Approximate values from a learned model for known or invented materials.

When the In0.75Ga0.25As0.5625P0.4375/CdTe heterojunction, strained to GaSb (001) is calculated with ML-HSE06 with spin–orbit coupling (remark: this method failed a lab check), the electron barrier from the first layer into the second is 0.85 eV. We ran ML-r²SCAN on MgZn3Te3F20 [Fm-3m] and found that its mean electron mass is 1.48 m_e. We ran ML-r2SCAN+rVV10 on amorphous (SiO2)0.81(Nb2O5)0.19 (remark: a learned potential made the glass) and found that its density is 2.85 g/cm³. We ran ML-r2SCAN+rVV10 on triclinic C15H7F3N2OPd [P-1, no. 2] and found that its hole mass is 7.8 m_e. When the (20-3) surface of K4BN2Cl [C2/m] is calculated with ML-r2SCAN+rVV10, the surface energy is 0.32 J/m2. We ran ML-r2SCAN+rVV10 with HSE06 band edges on CaAgAs (10-10)/Ag3PS4 (010) and found that its valence offset (film less substrate) is 1.67 eV. When monoclinic CsBaMg2Cr2H12 [P21/c, no. 14] is calculated with ML-HSE, the estimated band gap is 1.60 eV. When trigonal SrAlWO6 [P-31c, no. 163] is calculated with ML-r²SCAN, the shear modulus is 40.1 GPa.